# Neural-network predictions for possibly hypothetical materials (not first-principles results)

ML-r2SCAN predicts that YIr2Bi2 (space group Pmmn) has a bulk elastic modulus of 98 GPa.
ML-r2SCAN gives Mg2Sc3Ge3Ir2 (space group P63/mcm) a bulk elastic modulus of 114 GPa.
ML-PBEsol predicts that CoZnBa4 (space group R-3m) has a bulk elastic modulus of 13 GPa.
ML-r2SCAN predicts that Zn2AlCr3S8 (space group P21) has a bulk elastic modulus of 92 GPa.